Predictions of a model fitted to DFT for materials that may not exist:

crystal & space group & case & functional & remark & result \\
\hline
Ni2In3 & No. 164 & - & ML-r2SCAN & - & ωp 5.18 eV \\
Ag7Ga3 & C2/m & (10-1) surface & ML-PBEsol & - & workfunction 4.43 eV \\
amorphous 78.8TeO2-21.2Nb2O5 (mol%) & - & - & ML-r2SCAN with HSE06's shift & a learned potential made the glass; this method failed a lab check & predicted optical gap E_opt from Tauc extrapolation 3.59 eV \\
GdB2/GaN(0001) Schottky junction & - & - & ML-r2SCAN & - & specific interface energy γi 0.01 J/m² \\